Surrogate-model predictions

Formula, Space group, Case, Functional, Remark, Result
hafnium zirconate, Pc, "Al-W pair (Al_{Hf}–W_{Hf}), an ordered alloy", surrogate HSE06, -, pairing energy for (Al_{Hf}-W_{Hf})⁺² formed from Al_{Hf}⁰ + W_{Hf}⁺² (isolated defects minus complex) 0.36 eV
germanium-I, -, Al-In pair (Al_{Ge}–In_{Ge}), ML-HSE06, -, pairing energy for EF at midgap (isolated defects minus complex) -0.64 eV
wurtzite beryllium monoxide, P63mc, "Fe_{i} migration, +3 charge state", ML-r2SCAN, -, migration barrier 1.7 eV
rutile titanium(IV) oxide, P42/mnm, "Ta_{i} migration, +3 charge state", ML-predicted r2SCAN, -, migration barrier 1.75 eV
alpha-calcium difluoride, -, C-F pair (C_{i}–F_{i}), ML-predicted HSE06, shallow levels aren't counted, (−2/−1) defect level above the top of the valence band 6.89 eV
diamond cubic Si, Fd-3m, "Pt on Si's site next to interstitial vanadium (V, which isn't a vacancy)", surrogate HSE06, -, pairing energy for EF at the CBM (isolated defects minus complex) 1.54 eV
4H-carborundum, P63mc, "migration of the N_{Si}–V_{Si} pair, -3 charge state", surrogate r2SCAN, -, migration barrier 5.49 eV
wurtzite aluminium nitride, P63mc, Mn-vacancy pair (Mn_{Al}–V_{Al}), estimated HSE06, shallow levels aren't counted, (+1/+2) defect level above the top of the valence band 0.55 eV
zinc blende cadmium(II) telluride, F-43m, "migration of the Ge_{Cd}–V_{Cd} pair, neutral", ML-predicted r2SCAN, -, migration barrier 1.86 eV
alpha-quartz silicon(IV) oxide, P3221, Li-Mg pair (Li_{Si}–Mg_{Si}), ML-predicted HSE06, -, pairing energy for (Li_{Si}-Mg_{Si})⁻³ formed from Li_{Si}⁻¹ + Mg_{Si}⁻² (isolated defects minus complex) -0.21 eV
ZB indium monophosphide, -, As-Mn pair (As_{In}–Mn_{i}), ML-estimated HSE06, shallow levels aren't counted, (0/+1) defect level below the bottom of the conduction band 0.2 eV
monoclinic zirconium(IV) oxide, -, K-Co pair (K_{Zr}–Co_{i}), ML-predicted HSE06, -, pairing energy for (K_{Zr}-Co_{i})⁻³ formed from K_{Zr}⁻³ + Co_{i}⁰ (isolated defects minus complex) 0.47 eV
monoclinic HfO2, P21/c, Br on O's site next to Nb on Hf's site, ML-estimated HSE06, -, pairing energy for (Br_{O}-Nb_{Hf})⁻¹ formed from Br_{O}⁰ + Nb_{Hf}⁻¹ (isolated defects minus complex) 0.76 eV
bixbyite diindium trioxide, Ia-3, vacancy-Cu pair (V_{In}–Cu_{i}), estimated HSE06, -, pairing energy for neutral pair from neutral constituents (isolated defects minus complex) 3.83 eV
bixbyite scandium sesquioxide, Ia-3, "migration of the La_{Sc}–V_{Sc} pair, -3 charge state", surrogate r2SCAN, -, migration barrier 2.79 eV
α-quartz germanium(IV) oxide, -, La-Zn pair (La_{Ge}–Zn_{Ge}), surrogate HSE06, -, pairing energy for (La_{Ge}-Zn_{Ge})⁻¹ formed from La_{Ge}⁻¹ + Zn_{Ge}⁰ (isolated defects minus complex) 1.47 eV
2H-MoS2, P63/mmc, Al on Mo's site next to B on Mo's site, surrogate HSE06, shallow levels aren't counted, (−4/−3) defect level below the bottom of the conduction band 0.03 eV
WC-type tantalum nitride, P-6m2, N-vacancy-assisted migration of N-site Au, estimated r2SCAN, -, migration barrier 5.02 eV
β-Si3N4, P63/m, Ge on Si's site next to interstitial Fe, estimated HSE06, shallow levels aren't counted, (+1/+2) defect level below the bottom of the conduction band 5.21 eV
beta-gallium sesquioxide, -, Sr-Sr pair (Sr_{Ga}–Sr_{Ga}), estimated HSE06, -, pairing energy for (Sr_{Ga}-Sr_{Ga})⁻¹ formed from Sr_{Ga}⁻¹ + Sr_{Ga}⁰ (isolated defects minus complex) 0.31 eV
ordered zinc blende InGaAs2, P-4m2, "Mo_{i} migration, +1 charge state", estimated r2SCAN, -, migration barrier 0.66 eV
GaN, P63mc, "W migration by the vacancy mechanism, wurtzite, on Ga's site, paired with a vacancy of Ga, charge -3", ML-estimated HSE06, -, migration barrier 2.66 eV
zirconium(IV) silicate, I41/amd, Ge-Cu pair (Ge_{Zr}–Cu_{i}), surrogate HSE06, shallow levels aren't counted, (+2/+3) defect level above the top of the valence band 0.08 eV
C, Fd-3m, Mg on C's site next to interstitial Li, ML-predicted HSE06, shallow levels aren't counted, (−1/0) defect level above the top of the valence band 2.11 eV
cubic boron monoarsenide, -, As-O pair (As_{B}–O_{i}), ML-HSE06, -, pairing energy for (As_{B}-O_{i})⁰ formed from As_{B}⁰ + O_{i}⁰ (isolated defects minus complex) 0.34 eV
wurtzite zinc monoxide, -, As-Mn pair (As_{O}–Mn_{i}), ML-predicted HSE06, shallow levels aren't counted, (+2/+3) defect level above the top of the valence band 0.61 eV
indium gallium zinc oxide, P2/m, "As-I pair (As_{O}–I_{O}), an ordered alloy", ML-predicted HSE06, -, pairing energy for (As_{O}-I_{O})⁺² formed from As_{O}⁺¹ + I_{O}⁺¹ (isolated defects minus complex) 0.25 eV
rhombohedral LaAlO3, R-3c, B on La's site next to Y on Al's site, ML-HSE06, -, pairing energy for (B_{La}-Y_{Al})⁻³ formed from B_{La}⁻³ + Y_{Al}⁰ (isolated defects minus complex) 0.8 eV
2H-tungsten(IV) selenide, -, Nb-Si pair (Nb_{W}–Si_{W}), ML-HSE06, -, pairing energy for (Nb_{W}-Si_{W})⁻¹ formed from Nb_{W}⁻¹ + Si_{W}⁰ (isolated defects minus complex) 0 eV
alpha-aluminum(III) oxide, R-3c, Ge-P pair (Ge_{Al}–P_{Al}), estimated HSE06, shallow levels aren't counted, (−1/+1) defect level above the top of the valence band 5.29 eV
fluorite-type nickel disilicide, Fm-3m, migration of the Ti_{Si}–V_{Si} pair, ML-r2SCAN, -, migration barrier 1.71 eV
zinc-blende ZnSe, -, B on Zn's site next to interstitial Na, ML-HSE06, -, pairing energy for (B_{Zn}-Na_{i})⁺² formed from B_{Zn}⁺¹ + Na_{i}⁺¹ (isolated defects minus complex) -0.27 eV